Approximate values: calculated results with some random noise added.

This section concerns the junction between GaN and In0.125Al0.5Ga0.375N, pseudomorphic on GaN(0001), whose E_c(In0.125Al0.5Ga0.375N) - E_c(GaN) in approximate HSE06 + SOC is 0.28 eV.
System: Si incorporated on Al or Ga sites at the Al0.25Ga0.75N/GaN(0001) heterojunction interface (2.85×10¹⁴ atoms/cm²); functional: approximate r²SCAN; site energy when replacing aluminum in the interior of Al0.25Ga0.75N, with the main interface site taken as zero: about -0.01 eV.
Property: bulk-to-interface segregation energy ΔE_seg (GaAs bulk reference); system: Mg in place of Al or Ga at the interface of Al0.5Ga0.5As on GaAs(001) (0.78×10¹⁴ per cm²); approximate r²SCAN value: -0.1 eV.
Applied to a F–Sc defect pair (F_O–Sc_Hf) in ferroelectric orthorhombic hafnium oxide, approximate r²SCAN gives the energy of the lowest-lying structure found with net charge 0 and pair distance 4.46 Å, referenced to the closest pair as about 0.42 eV.
System: sample 2 of the contact of amorphous Ti0.33Si0.67 on silicon with Si replaced by Se at plane 1, site 1 (4 Si neighbours); functional: approximate r2SCAN (VASP, relaxed); impurity segregation energy from the bulk: -1.3 eV.
Result for Ta migration by the interstitial mechanism in YOF (R-3m, rhombohedral, charge +5) (remark: In r2SCAN a form with the displaced host atom further from the guest, or the host further rearranged, lies up to 0.3 eV below the lowest compact form; In r2SCAN the search met a form with two or more host atoms on other elements' sites, 3.6 eV under the path's top; The r2SCAN search in 96 sites also met a path whose top is at only about 2.0 eV), approximate HSE level, migration energy barrier E_m parallel to the (0 0 1) plane: about 3.36 eV.
The ΔSBH for electrons for As for Ge in the film (site 1, with 1 Ti and 4 Ge as neighbours) at a contact of amorphous Ti0.33(Si,Ge)0.67 on Si0.5Ge0.5, sample 2, according to approximate r2SCAN (VASP, relaxed), is about -0.21 eV.
For Ga on Sb's site next to Si on Sb's site in zinc-blende GaSb (F-43m) (remark: Ga_Sb(0) may not be converged), we find the approximate HSE E_b for neutral defects (positive = bound) to be 0.1 eV.
Using approximate r2SCAN+rVV10 with HSE06 band edges, we find that the E_c(PtSeS) - E_c(GaSe) for a PtSeS/GaSe heterobilayer is about -1.70 eV.
This section concerns GaN/In0.1875Al0.8125N on Al0.9375Ga0.0625N(0001), whose E_c(In0.1875Al0.8125N) - E_c(GaN) in approximate HSE06 + SOC is about 0.3 eV.
For O on C's site next to S on C's site in 4H-SiC (P63mc) (remark: O_C–S_C(+4) may not be converged), the metastable E_CBM - E(+4/+3) expected from approximate HSE is about 1.71 eV.
The approximate r²SCAN grain boundary segregation free energy for Ta with Ba in solid solution (700 K) is -1.64 eV.
For a Si–vacancy defect pair (Si_Al–V_Al) in aluminum nitride (AlN) (remark: v_Al can rearrange into a lower defect), we find the approximate HSE E_b for neutral defects (positive = bound) to be about 4.10 eV.
At the approximate HSE level, the migration energy barrier E_m parallel to the (0 0 1) plane for interstitial Ar (Ar_i) diffusion in hexagonal lanthanum oxide (charge state 0) is about 0.04 eV.
What does approximate HSE give for the E_b for neutral defects (positive = bound) of a H–H defect pair (H_i–H_i) in monoclinic IGZO (InGaZnO4) (P2/m, ordered alloy)? about -0.03 eV.
Method: approximate HSE; property: E_CBM - E(+6/+5); structure: a C–W defect pair (C_O–W_In) in bixbyite indium oxide (remark: C_O–W_In(+6) has rearranged away from the named sites; the host may rearrange around C_O–W_In(+6); C_O–W_In(+6) may not be converged; C_O–W_In(+5) has rearranged away from the named sites; the host may rearrange around C_O–W_In(+5); C_O–W_In(+5) may not be converged; a level of C_O–W_In may be missing); value: 1.5 eV.
For a system consisting of Si on In's site next to a vacancy of O in bixbyite In2O3 (Ia-3), the approximate r²SCAN energy of the lowest-lying structure found with net charge +3 and pair distance 4.78 Å, referenced to the closest pair is about 1.5 eV.
